Estimated by a model fitted to DFT

- C in Fd-3m, As migration by the vacancy mechanism, diamond-cubic, on C's site, paired with a vacancy of C, charge -1: ML-r²SCAN migration barrier 8.26 eV
- monoclinic hafnia, Ta(Hf)–Te(O) complex: ML-predicted HSE06 association energy (Ta(Hf)^- + Te(O)^2- ⇌ (Ta(Hf)-Te(O))^3-, energy cost of separating the pair) 0.84 eV
- 3C-silicon carbide in No. 216, Se(Si)–Si(i) complex: ML-predicted HSE06 association energy (neutral defects, energy cost of separating the pair) 1.87 eV
- theta-aluminum oxide, Be(Al)–C(O) complex: estimated HSE06 (remark: shallow levels aren't counted) (-/2-) charge transition level above the VBM 4.64 eV
- β-Ga2O3 in C2/m, Li on Ga's site next to O on Ga's site: ML-HSE06 association energy (Li(Ga)^0 + O(Ga)^+ ⇌ (Li(Ga)-O(Ga))^+, energy cost of separating the pair) 1.66 eV
- alpha-quartz silicon dioxide in No. 154, Y(Si)–N(i) complex: surrogate HSE06 association energy (neutral defects, energy cost of separating the pair) 2.89 eV
- rutile stannic oxide, La(Sn)–Mg(Sn) complex: surrogate HSE06 association energy (La(Sn)^0 + Mg(Sn)^+ ⇌ (La(Sn)-Mg(Sn))^+, energy cost of separating the pair) 1.62 eV
- wurtzite zinc(II) oxide, In(Zn)–Si(O) complex: surrogate HSE06 association energy (In(Zn)^+ + Si(O)^4+ ⇌ (In(Zn)-Si(O))^5+, energy cost of separating the pair) -1.36 eV
- diamond cubic silicon, Cd(Si)–P(Si) complex: ML-estimated HSE06 association energy (neutral defects, energy cost of separating the pair) 1.8 eV
- α-quartz GeO2 in P3121, Li on Ge's site next to P on O's site: estimated HSE06 (remark: shallow levels aren't counted) (4+/3+) charge transition level below the CBM 4.7 eV
- hexagonal lanthana, C(La)–Zn(La) complex: ML-HSE06 (remark: shallow levels aren't counted) (4+/3+) charge transition level above the VBM 0.4 eV
- diamond-cubic germanium in No. 227, C(Ge)–O(Ge) complex: ML-predicted HSE06 association energy (C(Ge)^0 + O(Ge)^+ ⇌ (C(Ge)-O(Ge))^+, energy cost of separating the pair) 0.79 eV
- rhombohedral LAO in No. 167, P(Al)–Na(i) complex: surrogate HSE06 association energy (P(Al)^- + Na(i)^+ ⇌ (P(Al)-Na(i))^0, energy cost of separating the pair) 0.49 eV
- zinc-blende ZnTe, Si(Zn)–V(Te) complex: ML-HSE06 association energy (Si(Zn)^- + V(Te)^0 ⇌ (Si(Zn)-V(Te))^-, energy cost of separating the pair) 0.99 eV
- sphalerite (zinc sulphide), F(i)–Mn(i) complex: surrogate HSE06 (remark: shallow levels aren't counted) (0/-) charge transition level above the VBM 3.13 eV
- wurtzite gallium(III) nitride in No. 186, Fe(i) diffusion, q=0: estimated HSE06 migration barrier 0.96 eV